TlRbSe3(001) (P21/c) by ML-r²SCAN → surface energy 0.14 J/m^2
Al3Th(221) (Pm-3m) by ML-r²SCAN → surface energy 1.20 J/m^2
ThSc3SbCN4(100) (C2/m) by ML-r²SCAN → surface energy 0.42 J/m^2
Sc3Al3Mo2O12 (Ia-3d), (211) surface by ML-r2SCAN+U → surface energy 1.88 J/m^2